Values estimated by a neural network for real and hypothetical materials (not simulated directly).

We ran ML-r²SCAN+rVV10 shifted to the HSE06 gap on C3H5NO2SMg [P212121] and found that its direct absorption edge (α = 1 μm⁻¹) is 5.67 eV. When TlIF4 [I4/mcm] is calculated with ML-r²SCAN shifted to the HSE06 gap, the direct absorption edge (α = 1 μm⁻¹) is 4.44 eV. We ran ML-r²SCAN shifted to the HSE06 gap on Cs2BeO2 [C2/m] and found that its direct absorption edge (α = 1 μm⁻¹) is 4.59 eV. When Ir2H5N4Cl [P21] is calculated with ML-r²SCAN+rVV10 shifted to the HSE06 gap, the direct absorption edge (α = 1 μm⁻¹) is 2.70 eV. When lithium difluorophosphate (LiPO2F2) [P21/c] is calculated with ML-r²SCAN shifted to the HSE06 gap, the direct absorption edge (α = 1 μm⁻¹) is 8.90 eV. When Pb2ScAl3O8 [Pn-3m] is calculated with ML-r²SCAN shifted to the HSE06 gap, the direct absorption edge (α = 1 μm⁻¹) is 4.50 eV. When C12H8I2O4Se [C2/c] is calculated with ML-r²SCAN+rVV10 shifted to the HSE06 gap, the direct absorption edge (α = 1 μm⁻¹) is 3.36 eV. When C8H16Nb2N8Ni [C2/m] is calculated with ML-r²SCAN+rVV10 shifted to the HSE06 gap, the direct absorption edge (α = 1 μm⁻¹) is 2.98 eV. When Co9O17 [P-1] is calculated with ML-r²SCAN+U shifted to the HSE06 gap, the direct absorption edge (α = 1 μm⁻¹) is 1.98 eV. When Ca2ZnSbAs [P21/m] is calculated with ML-r²SCAN+rVV10 shifted to the HSE06 gap, the direct absorption edge (α = 1 μm⁻¹) is 1.65 eV. We ran ML-r²SCAN+rVV10 shifted to the HSE06 gap on C6H10NiN8Se6 [P-1] and found that its direct absorption edge (α = 1 μm⁻¹) is 1.64 eV. When BaF3 [Pmmn] is calculated with ML-r²SCAN shifted to the HSE06 gap, the direct absorption edge (α = 1 μm⁻¹) is 3.51 eV. When C6H7IN2O [P-1] is calculated with ML-r²SCAN+rVV10 shifted to the HSE06 gap, the direct absorption edge (α = 1 μm⁻¹) is 3.14 eV. When Ca2MgInHg3F15 [Pnma] is calculated with ML-r²SCAN shifted to the HSE06 gap, the direct absorption edge (α = 1 μm⁻¹) is 5.00 eV. We ran ML-r²SCAN+rVV10 shifted to the HSE06 gap on Sr3LaAl6Si2P12 [Pmn21] and found that its direct absorption edge (α = 1 μm⁻¹) is 1.05 eV. When KTl2VTe4 [I-42m] is calculated with ML-r²SCAN+rVV10 shifted to the HSE06 gap, the direct absorption edge (α = 1 μm⁻¹) is 1.53 eV. When Tl2AuF4 [P4/mmm] is calculated with ML-r²SCAN+rVV10 shifted to the HSE06 gap, the direct absorption edge (α = 1 μm⁻¹) is 2.81 eV. When Mg2Ti5Ga4PtO20 [P21/c] is calculated with ML-r²SCAN shifted to the HSE06 gap, the direct absorption edge (α = 1 μm⁻¹) is 3.86 eV. We ran ML-r²SCAN+U+rVV10 shifted to the HSE06 gap on LiHgBr3 [P-1] and found that its direct absorption edge (α = 1 μm⁻¹) is 3.42 eV. When InTaCl6 [R-3m] is calculated with ML-r²SCAN+rVV10 shifted to the HSE06 gap, the direct absorption edge (α = 1 μm⁻¹) is 3.11 eV. When ZnGe4(AsO4)6 [P-1] is calculated with ML-r²SCAN+rVV10 shifted to the HSE06 gap, the direct absorption edge (α = 1 μm⁻¹) is 5.11 eV. When SrIn2As2 [P63/mmc] is calculated with ML-r²SCAN+rVV10 shifted to the HSE06 gap, the direct absorption edge (α = 1 μm⁻¹) is 0.64 eV. We ran ML-r²SCAN shifted to the HSE06 gap on Ag4In3Sb(SeO4)8 [C2/m] and found that its direct absorption edge (α = 1 μm⁻¹) is 3.37 eV. We ran ML-r²SCAN+U shifted to the HSE06 gap on BiCoSe(PSe4) [P21/c] and found that its direct absorption edge (α = 1 μm⁻¹) is 1.74 eV.